Zn3Ga2O7 [Cmc21], (100) surface, from the bulk band edges by ML-r²SCAN => ionization energy 6.16 eV
tetragonal AgInSe₂(110)/hexagonal ScAl₃C₃(0001) heterojunction by ML-r2SCAN+rVV10 with HSE06 band edges => valence offset (film less substrate) -0.83 eV
hexagonal YbZnSn(101̄0) surface [P6₃mc] by ML-r²SCAN => work function 3.15 eV
rhombohedral Cu₃RhO₆ [R3] by ML-HSE => electronic permittivity 19.5
tetragonal ScAsO₄ [I4₁/amd] by ML-r²SCAN => static dielectric constant 12.6
Fe11O16 [C2221] by ML-r2SCAN+U => bulk modulus 180 GPa
trigonal GaZr₂Ti₂Hg₄B₄ [P3̄m1] by ML-GGA-PBEsol => formation energy -0.59 eV per atom
a-Zr-Hf-Ta-O (cation ratio Zr:Hf:Ta = 51:30:19) by ML-r2SCAN with HSE06's shift (remark: a learned potential made the glass; this method failed a lab check) => predicted Tauc gap 4.93 eV
monoclinic La₈In₁₆Te₉S₂₇ [P2₁/m] by ML-r²SCAN => static dielectric constant 19.0
CaLaTl2GaO7 [P-1], (100) surface, from the bulk band edges by ML-r²SCAN => ionization energy 5.94 eV
monoclinic PbTa₂O₆ [Pm] by ML-HSE => electronic permittivity 4.89
cubic NdCu₄Au [F4̄3m], neutral Cu vacancy (V_Cu), Cu-rich by ML-r2SCAN+rVV10 => formation energy 0.79 eV